Estimates, from a fitted model

Students should remember that KBe4SbO7 has an ML-estimated refraction index of 1.71.

At 300 K, Y4Pd2O has an ML-estimated specific resistance of 781 μΩ cm.

Figure 3. Structure of Cs2NaGdBr5.99Cl0.01, whose ML-estimated band gap is 4.72 electron volts.

Q: What is the ML-estimated highest phonon frequency of C9Br3N5?
A: 325 meV.